Output of a DFT surrogate (not simulated directly):

[ML-r2SCAN meta-GGA] Ba4Ga6O12Po (I-43m): mh* = 9.2 m₀
[ML-r²SCAN+rVV10] C3H4LiN7O (P-1): mh* = 8.8 m₀
[ML-r2SCAN meta-GGA] CoMgO16RaSe4Sr (P-1): mh* = 22.3 m₀
[ML-r2SCAN meta-GGA] AgCsH2 (I-42d): mh* = 1.17 m₀
[ML-r2SCAN meta-GGA] F6SnZn (R-3): mh* = 3.3 m₀
[ML-r2SCAN meta-GGA] B2O6Sr2Zn (C2/m): mh* = 1.70 m₀
[ML-r2SCAN meta-GGA] Ca2Cd6O34Pb3Ti10 (C2): mh* = 4.9 m₀
[ML-r2SCAN meta-GGA] Ca3Sb2As4Se12 (P-1): mh* = 1.40 m₀
[ML-r2SCAN meta-GGA] Al4Mg2O18Si5 (P1): mh* = 11.4 m₀
[ML-r²SCAN+rVV10] C12H14I2O3S (Pna21): mh* = 7.3 m₀
[ML-r²SCAN, without spin-orbit coupling, averaged at 300 K, over all directions] GeHfO4 (I41/a): mean hole effective mass mh* = 3.5 m₀
[ML-r2SCAN meta-GGA] Be2Ge3K2O9 (P21/c): mh* = 12.3 m₀
[ML-r²SCAN+rVV10] Fe2S11Sb4SiTl2 (P-1): mh* = 10.1 m₀
[ML-r²SCAN+rVV10] Zr9Te10H22C9N2 (C2/c): mh* = 1.52 m₀
[ML-r2SCAN meta-GGA] AgF11Ta2 (Ibam): mh* = 22.7 m₀
[ML-r2SCAN meta-GGA] BeF3Li (C2/c): mh* = 11.3 m₀